ML-r²SCAN+rVV10 with HSE06 band edges predicts that a vanadium-for-Te substitution in SrBa$_{2}$Te$_{3}$ (space group P$\bar{3}$m1) (remark: further charges may be stable) has a transition level above valence band (+1/0) of 1.07 eV.